Properties predicted by machine learning for known or invented materials.

With an ML model of a dielectric-dependent hybrid + spin-orbit coupling, we obtain for La0.5Bi0.5Al0.25Sc0.75O3/CaSnO3 on KTa0.75Nb0.25O3(001) (remark: this method failed a lab check) a CBO (CaSnO<sub>3</sub> − La<sub>0.5</sub>Bi<sub>0.5</sub>Al<sub>0.25</sub>Sc<sub>0.75</sub>O<sub>3</sub>) of -0.50 eV.
With ML-r2SCAN, we obtain for Zn and Tm on each other's sites in TmZn [Pm-3m] (charge: 0) an antisite pair formation energy (nearby sites) of 2.51 eV.
Calculations on amorphous Y<sub>0.6</sub>Al<sub>0.4</sub>O<sub>1.7</sub> deposited on silicon with ML-r²SCAN with hybrid band edges (remark: a learned potential made the glass; this method failed a lab check) yield an electron injection barrier of 1.77 eV.
Calculations on Gd3Si5 on GaP(110) with ML-r2SCAN yield a specific interface energy γ<sub>i</sub> of -0.11 J m⁻².
With ML-r²SCAN with hybrid band edges, we obtain for amorphous Tm<sub>0.5</sub>Ge<sub>0.5</sub>O<sub>0.91</sub>N<sub>0.23</sub> deposited on gallium nitride (remark: a learned potential made the glass; this method failed a lab check; 4f levels left out) an electron injection barrier of 0.95 eV.
Calculations on Sc<sub>9</sub>Al<sub>4</sub>Zn<sub>14</sub>Ag<sub>6</sub> [Pmc2<sub>1</sub>] with ML-r2SCAN yield an unscreened plasma frequency of 2.71 eV.
With ML-r²SCAN+rVV10, we obtain for CdBrCl<sub>2</sub> [P-1] a m<sub>e</sub>* of 1.51 m0.
With ML-r2SCAN, we obtain for Hf<sub>3</sub>Ta<sub>4</sub>Mo<sub>4</sub>Re [R3m] a ΔE<sub>f</sub> of -0.19 eV/atom.